Predictions of a model fitted to DFT for real and hypothetical materials:

[ML-HSE] triclinic Ca3Nb4O12Ta2 (P1, no. 1): predicted band gap = 1.8 eV
[ML-r²SCAN+rVV10] MnCl2 in bilayer form (remark: this method failed a lab check): work of separation = 0.19 J/m²